Machine-learning estimates for materials that may not exist.

With ML-r²SCAN with hybrid band edges, we obtain for amorphous Be0.6Hf0.4O1.4 on 4H-SiC (remark: a learned potential made the glass; this method failed a lab check) an electron barrier of 1.33 eV.
With ML-r²SCAN with hybrid band edges, we obtain for amorphous Si0.8Ca0.2O1.8 on Ge7Sn (remark: a learned potential made the glass; this method failed a lab check) an electron barrier of 4.19 eV.
With ML-r²SCAN with hybrid band edges, we obtain for amorphous Si0.8Ge0.2O1.2 on SiGe (remark: a learned potential made the glass; this method failed a lab check) an electron barrier of 3.01 eV.
Calculations on a-Ba0.6Ge0.4O1.02N0.25/GaN with ML-r²SCAN with hybrid band edges (remark: a learned potential made the glass; this method failed a lab check) yield an electron barrier of 0.92 eV.